Estimates, from a fitted model

# ML-estimated ion-clamped dielectric constant; ML-estimated isotropic shear modulus [gigapascals]; ML-estimated modulus of compression [GPa]; ML-estimated static dielectric constant ε(0)
LiAs2 10.4 21.1 34.4 15.2
Se0.94Te0.06 9.6 10.4 15.5 13.1
Bi0.51Y0.49PO4 3.58 47.9 93 16.7
Zn3MgV2O9 3.99 49.4 115 10.3
Cs2Mg3Se4 (P2/c, monoclinic) 4.05 12.3 23.4 8.8
AlCsTe2 4.55 6.2 13.0 7.6
CaHg2Sb2 16.6 15.4 45.1 27.3